Estimates, from a fitted model

Columns: ML-estimated formation enthalpy [eV/atom]; ML-estimated shear modulus [gigapascals]; ML-estimated mean atomic volume [Å³]
Y₂.₉₇Sn₀.₀₃Co₅O₁₂ -2.35 90 10.81
WN0.752O0.188 -0.48 150 10.91
Cr₂P₂OsSe₁₀ -0.39 19 22.7
Sn₂.₈Mg₀.₂O₄ -1.73 28 16.51
Dy1.76Y0.24O3 -3.88 67 14.99
Sr₂CoMoS₆ (I4/m) -1.30 26 21.0
Ag₀.₀₆Cu₁.₇₄S -0.26 26 15.61
NaTm₂BS₅ -1.67 28 20.1
K₂PbBr₄ -1.53 7.4 35.4
N₄Ti₃ -1.55 150 9.56
LaO₃ -2.44 44 13.53
SrPd₃ -0.47 40 18.41
CuMg -0.10 32 15.51
Sc2MoO6 -3.04 69 11.56
Cs₂NiSe₂ -0.97 7.3 35.5
Ba₃Al₂N₄ (Pnna) -1.14 37 17.71